These calculated values have been blurred a little, so none is exact

We ran approximate HSE06 on the Mg_Hf-Sn_Hf pair in monoclinic HfO2 and found that its binding energy (positive if they attract) (Fermi level at the conduction band's bottom) is -0.08 eV.
We ran approximate HSE06 on the C_O substitutional defect and F substituting for O side by side in α-Al2O3 (remark: C_O–F_O(+5) may not be converged; the host may rearrange around C_O–F_O(+5); C_O(+4) may not be converged) and found that its binding energy of the +5 complex is -1.02 eV.